Predictions of a model fitted to DFT:

amorphous La–Ti–Ta–O (19.5 at.% La, 14.1 at.% Ti, 2.5 at.% Ta and 63.8 at.% O) by ML-r²SCAN+rVV10 (remark: a learned potential made the glass) => Young's modulus 92 GPa
Ir(111) on Sn-ended CaSnO3(010) (orthorhombic perovskite structure) by ML-r²SCAN+rVV10 with HSE06 band edges => electron barrier 1.80 eV
ZrGa8Si7 (R-3m), (0001) surface by ML-DFT-r2SCAN => adsorption energy of H by r2SCAN -0.06 eV
Ca4NiO5 (Pmmn) by ML-r²SCAN+U => energy of formation -2.81 eV per atom